Surrogate-model predictions

β-Si3N4, Hf substituting for Si next to a vacant Si site by ML-predicted HSE06 => binding energy (positive if they attract) (Hf_Si(0) + v_Si(0) → Hf_Si–v_Si(0)) 1.34 eV
HfO2 (Pca21), silicon atom occupying a hafnium site beside iron in place of one hafnium atom by ML-estimated HSE06 => neutral binding energy 0.38 eV
4H-SiC, N_C-Ti_C complex by ML-estimated HSE06 => binding energy for N_C(+1) + Ti_C(0) → N_C–Ti_C(+1) 0.32 eV
crystalline InGaZnO4, with Ga and Zn ordered in rows, first-neighbour pair formed by P occupying one Zn site and a single Al atom replacing Zn by surrogate HSE06 => Fermi-level-dependent binding energy at the conduction band's bottom -0.23 eV
silicon, Ag on Si's site next to S on Si's site by ML-HSE06 => binding energy for Ag_Si(-1) + S_Si(+1) → Ag_Si–S_Si(0) 2.31 eV
wurtzite AlN (P63mc), C substituting for Al immediately neighbouring the Ti-on-Al substitution by ML-predicted HSE06 => binding energy (positive if they attract) (C_Al(+1) + Ti_Al(0) → C_Al–Ti_Al(+1)) 0.48 eV
α-Al2O3, La_Al-Sn_Al complex by surrogate HSE06 => stabilization energy of the pair in La_Al(0) + Sn_Al(-1) → La_Al–Sn_Al(-1) 0.36 eV
β-Ga2O3 (C2/m), nearest-neighbor pair of a Li interstitial and a K atom at an interstitial site by estimated HSE06 => binding energy with the Fermi level at mid-gap -0.19 eV
wurtzite ZnO, one N atom in place of a host O atom paired with C at a site normally held by O at nearest-neighbour distance by ML-estimated HSE06 => energy lowering upon pairing, C_O(+1) + N_O(0) → C_O–N_O(+1) 2.39 eV
B1 MgO, Hf-on-Mg substitution in the first coordination shell of F on the O sublattice by ML-estimated HSE06 => E_B (neutral) 0.74 eV
Hf0.5Zr0.5O2 in hafnia's polar orthorhombic form, with Hf and Zr in alternate (001) planes, Sc on Hf's site next to W on Zr's site by ML-estimated HSE06 => stabilization energy of the pair in Sc_Hf(-1) + W_Zr(+2) → Sc_Hf–W_Zr(+1) 0.49 eV
diamond-cubic Ge, C on Ge's site next to Zn on Ge's site by ML-estimated HSE06 => pair binding energy for a Fermi level at the conduction band's bottom 0.4 eV
α-quartz SiO2, yttrium replacing a silicon atom beside fluorine on the oxygen site by estimated HSE06 => binding energy (positive if they attract) (between neutral defects) 6.33 eV
rutile SnO2 (P42/mnm), complex of I replacing an O atom and Sb substituting for Sn by estimated HSE06 => pair binding energy (I_O(+3) + Sb_Sn(+1) → I_O–Sb_Sn(+4)) -1.25 eV
monoclinic ZrO2, complex of Se replacing an O atom and Ti in place of one Zr atom by ML-HSE06 => charge-neutral pair binding energy 0.63 eV
wurtzite GaN (P63mc), F on N's site next to interstitial Be by ML-HSE06 => energy released by the reaction F_N(+2) + Be_i(+2) → F_N–Be_i(+4) -1.8 eV